Machine-learning estimates (not simulated directly):

ML-r2SCAN run on TiScMg₃B₈As₃ (P6₃/mmc, hexagonal), neutral Mg-site vacancy, Mg-rich regime finished: formation energy = 1.70 eV
ML-r2SCAN run on Ca₁₀Cs₅Br₂Cl₂F₂₁ (C2/m, monoclinic), neutral F-site vacancy, F-rich regime finished: formation energy = 6.85 eV
ML-r2SCAN run on C24H27NO6 (P1), neutral N vacancy, N-rich finished: formation energy = 2.02 eV
ML-r2SCAN run on Sn₂In₃Mg₂ (P1̄, triclinic), neutral In-site vacancy, In-rich regime finished: formation energy = 0.31 eV
ML-r2SCAN run on Cr₂O₃ (C2/c, monoclinic), neutral O-site vacancy, O-rich regime finished: formation energy = 5.33 eV
ML-r2SCAN+U run on V₂FeO₄ (Fd3̄m, cubic), neutral Fe-site vacancy, Fe-rich regime finished: formation energy = 1.25 eV
ML-r2SCAN run on Ir₂Y₂Ge (Immm, orthorhombic), neutral Ge-site vacancy, Ge-rich regime finished: formation energy = 2.46 eV
ML-r2SCAN+rVV10 run on SnGaSe₃ (Cmc2₁, orthorhombic), neutral Se-site vacancy, Se-rich regime finished: formation energy = 1.43 eV
ML-r2SCAN+rVV10 run on RuBa₆Te₂ (Fm3̄m, cubic), neutral Ba-site vacancy, Ba-rich regime finished: formation energy = 1.02 eV
ML-r2SCAN run on Y2O3 (P-421c), neutral Y vacancy, Y-rich finished: formation energy = 12.71 eV
ML-r2SCAN run on Sc₄CaO₇ (Pmn2₁, orthorhombic), neutral Sc-site vacancy, Sc-rich regime finished: formation energy = 12.20 eV
ML-r2SCAN run on La3Rh4As4 (Immm), neutral Rh vacancy, Rh-rich finished: formation energy = 0.83 eV
ML-r2SCAN run on Ag₁₁Te₆W₆O₃₆ (R3̄m, rhombohedral), neutral O-site vacancy, O-rich regime finished: formation energy = 1.24 eV
ML-r2SCAN run on OsRe₄WC₃ (P3, trigonal), neutral Os-site vacancy, Os-rich regime finished: formation energy = 2.96 eV
ML-r2SCAN run on Y₅Ge₂O₁₂ (C2/m, monoclinic), neutral O-site vacancy, O-rich regime finished: formation energy = -0.28 eV
ML-r2SCAN run on Co₇V (P6̄m2, hexagonal), neutral vanadium-site vacancy, V-rich regime finished: formation energy = 1.99 eV